Machine-learning estimates, not calculations

[ML-HSE06 hybrid DFT] diamond-cubic Ge, nearest-neighbor B_Ge–Ag_Ge pair: binding energy of the complex for neutral defects (energy released on pairing) = 0.25 eV
[ML-estimated HSE06 hybrid DFT] HfZrO4 [#7], nearest-neighbor La_Zr–Cd_Zr pair, ordered alloy structure: binding energy of the complex for neutral defects (energy released on pairing) = 0.79 eV
[surrogate r2SCAN meta-GGA] zincblende InP [#216], migration of the Ru interstitial, q=0: migration barrier = 0.91 eV
[ML-r2SCAN meta-GGA] HfO2 [P21/c], Fe migration by the vacancy mechanism, monoclinic, on Hf's site, paired with a vacancy of Hf, charge 0: migration barrier = 3.3 eV